Estimates for ideal, clean interfaces

{"compound": "orthorhombic ZrGe (010)/cubic YN (100) interface", "method": "ML-r2SCAN+rVV10", "remark": "this method failed a lab check: work of separation", "work of separation per unit area [J/m²]": 1.69}